ML estimates for real and hypothetical materials (not first-principles results):

With an ML model of a dielectric-dependent hybrid + SOC, we obtain for the β-Al₁.₂₅In₀.₅Ga₀.₂₅O₃–β-Al₀.₅In₀.₅GaO₃ heterointerface, coherently strained to (010)-oriented β-Al₁.₂₅In₀.₂₅Ga₀.₅O₃ (remark: this method failed a lab check) a valence band offset of the first layer with respect to the second layer of -0.4 eV.

Calculations on the K₀.₅Na₀.₅TaO₃–Sr₀.₅Ca₀.₅TiO₃ heterointerface, coherently strained to (001)-oriented BiAl₀.₅Lu₀.₅O₃ with an ML model of a dielectric-dependent hybrid + SOC (remark: this method failed a lab check) yield a valence band offset of the first layer with respect to the second layer of -0.3 eV.

With an ML model of a dielectric-dependent hybrid + SOC, we obtain for the β-(In₀.₁₂₅Ga₀.₈₇₅)₂O₃–β-(Al₀.₆₂₅Ga₀.₃₇₅)₂O₃ heterointerface, coherently strained to (001)-oriented β-Al₁.₅In₀.₂₅Ga₀.₂₅O₃ (remark: this method failed a lab check) a valence band offset of the first layer with respect to the second layer of 0.3 eV.

With an ML model of a dielectric-dependent hybrid + SOC, we obtain for the PbTiO₃–AgNbO₃ heterointerface, coherently strained to (001)-oriented KTa₀.₂₅Nb₀.₇₅O₃ (remark: this method failed a lab check) a valence band offset of the first layer with respect to the second layer of 0.3 eV.

With an ML model of a dielectric-dependent hybrid + SOC, we obtain for the Sr₀.₅Pb₀.₅Sn₀.₇₅Ti₀.₂₅O₃–Sr₀.₅Ca₀.₅Sn₀.₂₅Ti₀.₇₅O₃ heterointerface, coherently strained to (001)-oriented KTaO₃ (remark: this method failed a lab check) a valence band offset of the first layer with respect to the second layer of 0.8 eV.

Calculations on the β-Al₁.₅In₀.₂₅Ga₀.₂₅O₃–β-Al₀.₅In₀.₂₅Ga₁.₂₅O₃ heterointerface, coherently strained to (010)-oriented β-Ga₂O₃ with an ML model of a dielectric-dependent hybrid + SOC (remark: this method failed a lab check) yield a valence band offset of the first layer with respect to the second layer of -0.3 eV.

With an ML model of a dielectric-dependent hybrid + SOC, we obtain for the KNbO₃–Na₀.₅Ag₀.₅TaO₃ heterointerface, coherently strained to (001)-oriented LaScO₃ (remark: this method failed a lab check) a valence band offset of the first layer with respect to the second layer of -0.1 eV.

Calculations on the Ba₀.₅Ca₀.₅ZrO₃–La₀.₅Bi₀.₅In₀.₅Y₀.₅O₃ heterointerface, coherently strained to (001)-oriented BaSnO₃ with an ML model of a dielectric-dependent hybrid + SOC (remark: this method failed a lab check) yield a valence band offset of the first layer with respect to the second layer of -1.2 eV.

Calculations on the β-(Al₀.₂₅Ga₀.₇₅)₂O₃–β-(In₀.₂₅Ga₀.₇₅)₂O₃ heterointerface, coherently strained to (2̄01)-oriented β-Ga₂O₃ with an ML model of a dielectric-dependent hybrid + SOC (remark: this method failed a lab check) yield a valence band offset of the first layer with respect to the second layer of -0.3 eV.

With an ML model of a dielectric-dependent hybrid + SOC, we obtain for the β-(In₀.₂₅Ga₀.₇₅)₂O₃–β-(In₀.₁₂₅Ga₀.₈₇₅)₂O₃ heterointerface, coherently strained to (010)-oriented β-In₀.₂₅Ga₁.₇₅O₃ (remark: this method failed a lab check) a valence band offset of the first layer with respect to the second layer of 0.1 eV.

With an ML model of a dielectric-dependent hybrid + SOC, we obtain for the NaNbO₃–LaInO₃ heterointerface, coherently strained to (001)-oriented BiInO₃ (remark: this method failed a lab check) a valence band offset of the first layer with respect to the second layer of 0.2 eV.

With an ML model of a dielectric-dependent hybrid + SOC, we obtain for the Sr₀.₅Ca₀.₅Zr₀.₇₅Hf₀.₂₅O₃–CaTiO₃ heterointerface, coherently strained to (001)-oriented SrTiO₃ (remark: this method failed a lab check) a valence band offset of the first layer with respect to the second layer of -0.5 eV.

With an ML model of a dielectric-dependent hybrid + SOC, we obtain for the SrTi₀.₇₅Ge₀.₂₅O₃–K₀.₅Na₀.₅SbO₃ heterointerface, coherently strained to (001)-oriented Ba₀.₅Sr₀.₅TiO₃ (remark: this method failed a lab check) a valence band offset of the first layer with respect to the second layer of 0.7 eV.

Calculations on the β-AlGaO₃–β-Ga₂O₃ heterointerface, coherently strained to (2̄01)-oriented β-Al₀.₂₅Ga₁.₇₅O₃ with an ML model of a dielectric-dependent hybrid + SOC (remark: this method failed a lab check) yield a valence band offset of the first layer with respect to the second layer of -0.2 eV.

With an ML model of a dielectric-dependent hybrid + SOC, we obtain for the β-AlIn₀.₅Ga₀.₅O₃–β-Al₀.₅In₀.₂₅Ga₁.₂₅O₃ heterointerface, coherently strained to (001)-oriented β-In₀.₂₅Ga₁.₇₅O₃ (remark: this method failed a lab check) a valence band offset of the first layer with respect to the second layer of -0.1 eV.

With an ML model of a dielectric-dependent hybrid + SOC, we obtain for the KNb₀.₅Sb₀.₅O₃–Ba₀.₅Ca₀.₅HfO₃ heterointerface, coherently strained to (001)-oriented PrScO₃ (remark: this method failed a lab check) a valence band offset of the first layer with respect to the second layer of 0.1 eV.